Surrogate-model predictions

{"compound": "rutile TiO2", "space_group": "P42/mnm", "system": "Cu on Ti's site next to interstitial Cu", "method": "estimated hybrid DFT (HSE06)", "remark": "shallow levels aren't counted", "ε(−/2−) − Ev [eV]": 1.98}
{"compound": "YF3", "space_group": "Pnma", "system": "B_i migration, orthorhombic, singly positive", "method": "surrogate DFT (r2SCAN)", "migration barrier [eV]": 0.94}
{"compound": "Cu2O", "space_group": "Pn-3m", "system": "Si_i migration, cuprite, net charge +4", "method": "ML-predicted DFT (r2SCAN)", "migration barrier [eV]": 1.08}
{"compound": "ZnO", "system": "Zr–vacancy pair moving on the Zn sublattice, doubly negative", "method": "ML-predicted DFT (r2SCAN)", "migration barrier [eV]": 1.4}
{"compound": "AlAs", "system": "defect pair of a K-for-Al substitution and a vanadium interstitial defect", "method": "ML-predicted hybrid DFT (HSE06)", "complex binding energy for (K_Al–vanadium_i)^•• formed from K_Al^× + vanadium_i^•• (positive if bound) [eV]": 0.72}
{"compound": "β-Si3N4", "space_group": "P63/m", "system": "Li on Si's site next to interstitial H", "method": "surrogate hybrid DFT (HSE06)", "remark": "shallow levels aren't counted", "Ec − ε(−/2−) [eV]": 4.12}
{"compound": "cubic diamond (C)", "system": "vacancy-Ni pair (V_C–Ni_i)", "method": "estimated hybrid DFT (HSE06)", "complex binding energy for (V_C–Ni_i)^• formed from V_C^× + Ni_i^• (positive if bound) [eV]": 4.95}
{"compound": "SnO2", "space_group": "P4_2/mnm", "system": "W_i migration, rutile, singly positive", "method": "ML-predicted DFT (r2SCAN)", "migration barrier [eV]": 1.23}
{"compound": "low quartz (SiO2)", "system": "Li-N pair (Li_Si–N_O)", "method": "surrogate hybrid DFT (HSE06)", "complex binding energy for (Li_Si–N_O)^• formed from Li_Si^• + N_O^× (positive if bound) [eV]": 4.04}
{"compound": "HfO2", "space_group": "Pca21", "system": "F on O's site next to In on Hf's site", "method": "ML-predicted hybrid DFT (HSE06)", "remark": "shallow levels aren't counted", "ε(0/2−) − Ev [eV]": 5.4}
{"compound": "NiSi", "space_group": "Pnma", "system": "Pt–vacancy pair moving on the Si sublattice, orthorhombic", "method": "ML-predicted DFT (r2SCAN)", "migration barrier [eV]": 1.91}
{"compound": "4H-SiC", "system": "Be-H pair (Be_C–H_i)", "method": "ML-predicted hybrid DFT (HSE06)", "complex binding energy for (Be_C–H_i)′ formed from Be_C′′ + H_i^• (positive if bound) [eV]": 2.71}
{"compound": "HfZrO4", "space_group": "Pc", "system": "Fe-H pair (Fe_Zr–H_i), ordered alloy structure", "method": "estimated hybrid DFT (HSE06)", "remark": "shallow levels aren't counted", "ε(−/3−) − Ev [eV]": 4.43}
{"compound": "Al2O3", "space_group": "C2/m", "system": "As_i migration, θ-phase, singly positive", "method": "estimated DFT (r2SCAN)", "migration barrier [eV]": 0.4}
{"compound": "Si2N2O", "space_group": "Cmc21", "system": "Sn migration by the interstitial mechanism, orthorhombic, charge +2", "method": "ML-estimated DFT (r2SCAN)", "migration barrier [eV]": 0.94}
{"compound": "monoclinic ZrO2", "space_group": "P2_1/c", "system": "In-Sr pair (In_Zr–Sr_Zr)", "method": "estimated hybrid DFT (HSE06)", "remark": "shallow levels aren't counted", "ε(−/3−) − Ev [eV]": 1.75}
{"compound": "CaF2", "space_group": "Fm-3m", "system": "As-vacancy pair (As_Ca–V_Ca)", "method": "estimated hybrid DFT (HSE06)", "complex binding energy for (As_Ca–V_Ca)′ formed from As_Ca^• + V_Ca′′ (positive if bound) [eV]": 1.04}
{"compound": "BN", "space_group": "F-43m", "system": "interstitial Cu next to interstitial O", "method": "ML-hybrid DFT (HSE06)", "complex binding energy for neutral defects (positive if bound) [eV]": 2.17}
{"compound": "BeO", "space_group": "P6_3mc", "system": "Ta_i migration, wurtzite, singly positive", "method": "estimated DFT (r2SCAN)", "migration barrier [eV]": 1.54}
{"compound": "hexagonal La2O3", "space_group": "P-3m1", "system": "Fe on La's site next to Mg on La's site", "method": "ML-predicted hybrid DFT (HSE06)", "complex binding energy for (Fe_La–Mg_La)′′ formed from Fe_La′ + Mg_La′ (positive if bound) [eV]": 0.07}
{"compound": "Sc2O3", "space_group": "Ia-3", "system": "Pd_i migration, bixbyite, net charge 0", "method": "ML-DFT (r2SCAN)", "migration barrier [eV]": 0.93}
{"compound": "ZnSe", "space_group": "F-43m", "system": "Sb migration by the interstitial mechanism, zinc-blende, charge +1", "method": "ML-DFT (r2SCAN)", "migration barrier [eV]": 0.64}
{"compound": "tungstenite (WS2)", "space_group": "P6_3/mmc", "system": "La-vacancy pair (La_W–V_W)", "method": "ML-predicted hybrid DFT (HSE06)", "complex binding energy for neutral defects (positive if bound) [eV]": 2.59}
{"compound": "Ru", "space_group": "P63/mmc", "system": "H migration by the vacancy mechanism, hcp, on Ru's site, paired with a vacancy of Ru", "method": "surrogate DFT (r2SCAN)", "migration barrier [eV]": 1.14}
{"compound": "AlN", "system": "Ga-Hf pair (Ga_N–Hf_Al)", "method": "surrogate hybrid DFT (HSE06)", "complex binding energy for (Ga_N–Hf_Al)^•• formed from Ga_N^• + Hf_Al^• (positive if bound) [eV]": -0.05}
{"compound": "ZrSiO4", "space_group": "I4_1/amd", "system": "F-Mn pair (F_O–Mn_Zr)", "method": "estimated hybrid DFT (HSE06)", "remark": "shallow levels aren't counted", "ε(2+/+) − Ev [eV]": 0.58}
{"compound": "hexagonal GeO2", "system": "vacancy-Na pair (V_Ge–Na_i)", "method": "surrogate hybrid DFT (HSE06)", "remark": "shallow levels aren't counted", "ε(−/3−) − Ev [eV]": 3.68}
{"compound": "β-Ga2O3", "space_group": "C2/m", "system": "In-Li pair (In_Ga–Li_Ga)", "method": "ML-hybrid DFT (HSE06)", "complex binding energy for neutral defects (positive if bound) [eV]": 0.08}
{"compound": "Si", "system": "C-K pair (C_i–K_i)", "method": "ML-predicted hybrid DFT (HSE06)", "remark": "shallow levels aren't counted", "ε(+/0) − Ev [eV]": 0.65}
{"compound": "GaAs", "system": "W-vacancy pair (W_Ga–V_As)", "method": "estimated hybrid DFT (HSE06)", "remark": "shallow levels aren't counted", "ε(+/0) − Ev [eV]": 0.61}
{"compound": "GaN", "system": "Cl-Li pair (Cl_i–Li_i)", "method": "estimated hybrid DFT (HSE06)", "complex binding energy for neutral defects (positive if bound) [eV]": 1.55}
{"compound": "α-SnO", "system": "P-P pair (P_O–P_O)", "method": "ML-predicted hybrid DFT (HSE06)", "remark": "shallow levels aren't counted", "ε(+/0) − Ev [eV]": 0.32}